Learned estimates of DFT results for materials that may not exist

Task: estimate the ML-r2SCAN+rVV10 result for monoclinic Ag2LiK3As2 [Pm].
Answer: electron effective mass m* 0.36 m_e

Task: estimate the ML-hybrid DFT (HSE06) result for tetragonal CaNa3Cs4SbTe3 [P4/nmm].
Answer: estimated energy band gap 2.10 eV

Task: estimate the ML-DFT (r2SCAN) result for amorphous aluminum phosphorus oxide (P/(Al+P) = 0.16) (remark: a learned potential made the glass).
Answer: DC dielectric constant 7.28

Task: estimate the ML-r2SCAN+rVV10 result for monoclinic SnCa4S5 [C2/m].
Answer: enthalpy of formation -2.06 eV/atom

Task: estimate the ML-hybrid DFT (HSE06) result for a neutral O vacancy in SnPb7O16 [Pmmm] (O-rich).
Answer: defect formation energy 1.27 eV

Task: estimate the ML-r2SCAN+rVV10 result for monoclinic Pb4KO4Cl(11-4) [Cm] (from the bulk band edges).
Answer: ionization potential 4.87 eV

Task: estimate the ML-r2SCAN and r2SCAN+rVV10 result for orthorhombic CdMgS2 [Pmc2_1].
Answer: high-frequency dielectric constant ε∞ 4.50

Q: What does ML-DFT (r2SCAN) give for Ga2GeTe2 [P3m1] (remark: without LO-TO splitting)?
A: The highest-frequency Γ mode without LO–TO splitting is 282 cm^-1.

Task: estimate the ML-r2SCAN+rVV10 result for W(110)/B-terminated AlB2(10−14) (aluminium diboride type) (remark: this method failed a lab check).
Answer: reversible work per unit area to separate the interface into two free surfaces 4.27 J/m^2

Task: estimate the ML-DFT (r2SCAN) result for orthorhombic Ti3HfO8(110) [Ima2].
Answer: γ_surf 1.03 J/m^2

Q: What does ML-DFT (r2SCAN) give for rhombohedral HgSn10Al3La9Sr(0001) [R-3m]?
A: The E_vac − EF is 2.88 eV.

Task: estimate the ML-r2SCAN with HSE06 band edges result for an O self-interstitial in monoclinic AlSrSbO5 [C2/c] (remark: further charges may be stable).
Answer: (0/−) charge transition level above the VBM 2.95 eV

Q: What does ML-r2SCAN+rVV10 give for amorphous Ta16Te55Sn29 (remark: a learned potential made the glass)?
A: The density is 6.62 g cm⁻³.

Q: What does an ML model of a dielectric-dependent hybrid + spin-orbit coupling give for the β-(Al0.75Ga0.25)2O3/β-Ga2O3 interface, (010) orientation, at the in-plane lattice constant of β-Al0.25Ga1.75O3 (remark: this method failed a lab check)?
A: The conduction band discontinuity ΔEc (positive if higher in β-Ga2O3) is -1.49 eV.

Q: What does ML-r2SCAN+rVV10 with HSE06 band edges give for the ZrSe2(0001) [P-3m1]/Si(100) [Fd-3m] heterojunction, coincidence cell 3?
A: The valence band discontinuity ΔEv (positive if higher in ZrSe2) is 0.04 eV.

Q: What does ML-r2SCAN+U give for monoclinic CuMn8Si2P8O36 [P2_1]?
A: The bulk modulus B is 88 GPa.

Q: What does ML-DFT (r2SCAN) give for monoclinic Sc2LaRb3O6(131) [C2/m]?
A: The ionization potential is 3.44 eV.

Task: estimate the ML-r2SCAN+rVV10 result for monoclinic Pb5Se4Cl2 [C2/m].
Answer: effective mass of a hole (m*h) 0.33 m_e

Q: What does ML-hybrid DFT (HSE06) give for monoclinic AlScNiS4 [Cc]?
A: The estimated energy band gap is 2.07 eV.

Q: What does ML-DFT (r2SCAN) give for Sb3Ti on an amorphous Al2O3 substrate, with 2 O/nm² at the interface (remark: a learned potential made the glass)?
A: The W_sep (unrelaxed) is 1.22 J/m^2.

Q: What does ML-hybrid DFT (HSE06) give for BaGaF6 [I-42m]?
A: The estimated energy band gap is 0.21 eV.

Task: estimate the ML-DFT (r2SCAN) result for hexagonal Bi7Ni12Ca2(21-30) [P-6].
Answer: γ_surf 0.67 J/m^2

Task: estimate the ML-r2SCAN+rVV10 result for Na6Gd4Mn6S15 [I-42d].
Answer: bulk modulus B 51.8 GPa

Task: estimate the ML-r2SCAN+rVV10 result for triclinic C16H13BrO [P-1].
Answer: effective mass of a hole (m*h) 8.1 m_e